CuGa2 on a Si(100) substrate, with As segregated at the interface
functional: ML-r2SCAN
interfacial energy per unit area (γ_int): 0.73 J/m^2

VIr3 on an AlAs(110) substrate
functional: ML-r2SCAN
interfacial energy per unit area (γ_int): 1.06 J/m^2

HfZn2 on 6H-SiC(0001)
functional: ML-r2SCAN
interfacial energy per unit area (γ_int): 0.92 J/m^2

Ir2P on a SiGe(110) substrate
functional: ML-r2SCAN
interfacial energy per unit area (γ_int): 0.19 J/m^2